Approximate values from a learned model for real and hypothetical materials (not simulated directly):

(010) Ta$_{3}$S$_{5}$ surface [#1] by ML-RPBE → energy of carbon adsorption with the revised Perdew–Burke–Ernzerhof (RPBE) functional 2.69 eV
(001) Mg$_{3}$SrSb$_{2}$N$_{6}$ surface [#4] by ML-BEEF-vdW, on RPBE's structures → energy of adsorption E$_{ad}$ of oxygen at the BEEF-vdW level 1.16 eV
(111) Mg$_{3}$Ni$_{2}$Si surface [#227] by ML-RPBE → E$_{ads}$ of OH (RPBE) -1.57 eV
(11$\bar{2}$0) ZrBe$_{3}$ surface [#166] by ML-RPBE → energy of oxygen adsorption with the revised Perdew–Burke–Ernzerhof (RPBE) functional -2.64 eV
(10$\bar{1}$0) SiMo$_{3}$Te$_{3}$ surface [#176] by ML-RPBE → energy of oxygen adsorption with the revised Perdew–Burke–Ernzerhof (RPBE) functional 0.61 eV
Hf2Nb2C3 [C2/m], (201) surface by an ML model of the study of adsorption in HSE06 (starting from r2SCAN's structures) → H adsorption energy (HSE06) -1.27 eV
(010) FrBr$_{3}$ surface [#62] by an ML model of the study of adsorption in HSE06+D4 (starting from r2SCAN+rVV10's structures) → adsorption energy E$_{ads}$ of CO calculated using HSE06 with the D4 dispersion correction -0.23 eV
(100) HfAuZn$_{5}$ surface [#62] by ML-RPBE → E$_{ads}$ of CO (RPBE) -0.99 eV